Estimates for ideal, clean interfaces

When Fm-3m Pt(110) on F-43m TiCoSb(110) is calculated with estimated r²SCAN+rVV10 (remark: this method failed a lab check: work of separation), the W_sep is 4.17 J/m2.